tetragonal CuAl2(211)/cubic TaN(100) junction / ML-r2SCAN+rVV10 (remark: this method failed a lab check) / interfacial work of separation 2.0 J/m^2
Si1−xGex (x = 0.1875)/In0.25Ga0.75As0.3125P0.6875 heterojunction on a (001) GaAs substrate / ML-HSE06+SOC (remark: this method failed a lab check) / conduction band offset E_c(In0.25Ga0.75As0.3125P0.6875) − E_c(Si0.8125Ge0.1875) 0.6 eV
CuGd (Pm-3m) / ML-r2SCAN (remark: without LO-TO splitting) / ω_max(Γ) 132 cm-1
monoclinic HfS3(001)/rhombohedral B6As(10-11) / ML-r2SCAN+rVV10 with HSE06 band edges / valence band offset E_v(HfS3) − E_v(B6As) 0.6 eV
cubic TmAu(100)/cubic ZrN(100) junction / ML-r2SCAN+rVV10 (remark: this method failed a lab check) / interfacial work of separation 2.2 J/m^2
SnY3Te2 (C2/m), (100)-oriented surface / ML-r2SCAN+rVV10 / work function Φ 3.3 eV
Sc5C2 (P63/mmc) / ML-PBEsol / electron-phonon resistivity at 300 K 80 μΩ·cm
Ti2PbO5 (C2) / ML-r2SCAN / electron effective mass m* 1.7 m_e
Ta-Sr-O glass (cation ratio Ta:Sr = 74:26) / ML-r2SCAN+rVV10 (remark: a learned potential made the glass) / energy of formation -3.2 eV atom⁻¹
Ta4Ir4Mg7LiO24 (P1), neutral oxygen monovacancy, O-rich regime / ML-r2SCAN / E_f 3.8 eV
germanium telluride (GeTe) (Pnma), substitutional zirconium on the germanium site, under the most favorable growth conditions for the defect / ML-r2SCAN+rVV10 with HSE06 band edges (remark: further charges may be stable) / formation energy (E_F = E_g/2) 1.8 eV
CuY2SnO6 (P21/c) / ML-r2SCAN / heat of formation -2.6 eV atom⁻¹
HfInF5 (Immm) / ML-r2SCAN+rVV10 / hole mass 2.1 m_e
PaPbRb2S4 (P23) / ML-r2SCAN+rVV10 / predicted energy band gap 0.7 eV
Ni2Ba2RbF9 (P1) / ML-HSE06 / predicted energy band gap 6.3 eV
Al0.7Si0.3ON0.43 deposited on 4H-SiC / ML-r2SCAN with hybrid band edges (remark: a learned potential made the glass; this method failed a lab check) / conduction band offset E_c(Al0.7Si0.3O1N0.43) − E_c(4H-SiC) 1.2 eV
amorphous Ga20Ta5Si75 / ML-r2SCAN+rVV10 (remark: a learned potential made the glass) / density 4.4 g/cc
SrMgCo2F8 (Cmmm) / ML-r2SCAN+U / electron effective mass m* 34 m_e
BeZn (Pm-3m), (100)-oriented surface / ML-RPBE / C adsorption energy (RPBE) 3.0 eV
LuTa/ZrO2, interfacial oxygen 4.5 nm⁻² / ML-r2SCAN (remark: a learned potential made the glass; this method failed a lab check) / effective gate work function φ_m,eff 3.5 eV
amorphous La78Pb22 oxide / ML-r2SCAN with HSE06's shift (remark: a learned potential made the glass; this method failed a lab check) / predicted Tauc bandgap E_g 3.1 eV
bilayer Sc2Se3 / ML-r2SCAN+rVV10 (remark: this method failed a lab check) / work of adhesion 0.29 J/m^2
amorphous SiO2/HfO2 stack with an oxide layer whose cations are 50% dysprosium and 50% yttrium / ML-r2SCAN (remark: a learned potential made the glass; this method failed a lab check; the HfO2 is largely crystalline) / gate threshold voltage shift -0.39 V
(Y0.79Ga0.15In0.06)2O3 glass / ML-r2SCAN (remark: a learned potential made the glass) / dielectric constant κ (static) 17
amorphous Hf47Al34Si11Ge8 oxide / ML-r2SCAN (remark: a learned potential made the glass) / dielectric constant κ (static) 13
Bi4B3 (C2/m), (001)-oriented surface / ML-r2SCAN / energy of hydrogen adsorption with the regularized-restored SCAN (r²SCAN) functional 0.5 eV
Nb3Te4 on InGaAs2(110) / ML-r2SCAN with HSE06 band edges (remark: this method failed a lab check) / electron barrier height 0.0 eV
CoSi2(111) contact to single-layer GaS / ML-r2SCAN+rVV10 / unrelaxed work of adhesion 0.3 J/m^2
GaAl3HO2F9 (R-3) / ML-r2SCAN and r2SCAN+rVV10 / high-frequency dielectric constant 2.1
InGaAs2(001) contacted by PdSn3 / ML-r2SCAN / interface energy per unit area 0.6 J/m^2
Zn-doped WO3 glass (6 cation % Zn) / ML-r2SCAN (remark: a learned potential made the glass) / dielectric constant κ (static) 12
rubidium perchlorate (RbClO4) (Pnma), (102)-oriented surface / ML-r2SCAN+rVV10 / surface energy 0.3 J/m^2